Approximate values from a learned model for possibly hypothetical materials:

When Zn2La4Zr3 in C2/m is calculated with ML-r²SCAN, the T_vis of a 10 nm film is 18.6 %.
We ran ML-r²SCAN on In2IrRuMg4 in P-6m2 and found that its T_vis of a 10 nm film is 29.8 %.